Surrogate-model predictions for real and hypothetical materials (not calculations)

SrSn$_2$ (space group Cmmm, no. 65)
functional: ML-PBEsol with spin–orbit coupling
ρ(300 K): 42.8 μΩ-cm

InTi$_3$Rh$_4$ (space group Pm$\bar{3}$m, no. 221)
functional: ML-r²SCAN
ρ(300 K): 68 μΩ-cm

K$_4$Hf$_2$Pd$_3$Au (space group Pm, no. 6)
functional: ML-r²SCAN
ρ(300 K): 50 μΩ-cm

ZrTi$_2$N$_3$ (space group P3$_1$12, no. 151)
functional: ML-r²SCAN
ρ(300 K): 29.6 μΩ-cm

Nb$_6$Al$_2$V$_9$Ga$_3$Cu$_3$ (space group P$\bar{6}$m2, no. 187)
functional: ML-r²SCAN
ρ(300 K): 157 μΩ-cm

LaCoSnH$_2$ (space group P6$_3$/mmc, no. 194)
functional: ML-r²SCAN
ρ(300 K): 51 μΩ-cm

Ti$_2$GeO (space group Cmmm, no. 65)
functional: ML-r²SCAN
ρ(300 K): 34.3 μΩ-cm

PmYIr (space group P21/m)
functional: ML-r²SCAN
ρ(300 K): 86 μΩ-cm

FeGeSi (space group P3$_2$12, no. 153)
functional: ML-r²SCAN
ρ(300 K): 94 μΩ-cm

BaBe$_{13}$ (space group Fm$\bar{3}$c, no. 226)
functional: ML-r²SCAN
ρ(300 K): 20.8 μΩ-cm

Hf2TiC3 (space group P-3m1)
functional: ML-r²SCAN
ρ(300 K): 14.1 μΩ-cm

Y$_4$Sc$_2$Co$_{15}$Ge$_{12}$ (space group Fmmm, no. 69)
functional: ML-r²SCAN
ρ(300 K): 59 μΩ-cm

MnNbMo2Os7C3 (space group R-3m)
functional: ML-r²SCAN
ρ(300 K): 37.9 μΩ-cm

MgNbPt (space group Pnma, no. 62)
functional: ML-r²SCAN
ρ(300 K): 33.8 μΩ-cm

MgSc$_4$CoNi$_3$Au$_9$ (space group I4mm, no. 107)
functional: ML-r²SCAN
ρ(300 K): 20.3 μΩ-cm

Y$_2$HoS$_9$ (space group I$\bar{4}$2m, no. 121)
functional: ML-GGA-PBEsol
ρ(300 K): 36.1 μΩ-cm

V3Te4As8Pt2Au (space group Pm)
functional: ML-GGA-PBEsol
ρ(300 K): 85 μΩ-cm

FrBa6Co3B2Ir5 (space group Cmme)
functional: ML-r²SCAN
ρ(300 K): 76 μΩ-cm

Y$_3$Zr$_5$P$_8$ (space group R$\bar{3}$m, no. 166)
functional: ML-r²SCAN
ρ(300 K): 21.4 μΩ-cm

MgZr$_5$Zn$_3$ (space group P6$_3$/mcm, no. 193)
functional: ML-r²SCAN
ρ(300 K): 97 μΩ-cm

Ta$_2$Tc$_5$Ge$_2$ (space group I4/mmm, no. 139)
functional: ML-GGA-PBEsol
ρ(300 K): 24.7 μΩ-cm

Tb2Y3V4Ge6 (space group I4/mmm)
functional: ML-r²SCAN
ρ(300 K): 100 μΩ-cm

ordered Sn$_{0.5}$Ge$_{0.5}$Sb$_2$Au$_3$ (space group I4/mmm, no. 139)
functional: ML-PBEsol with spin–orbit coupling
ρ(300 K): 17.6 μΩ-cm

Sr13Ni2 (space group P-1)
functional: ML-r²SCAN
ρ(300 K): 41.6 μΩ-cm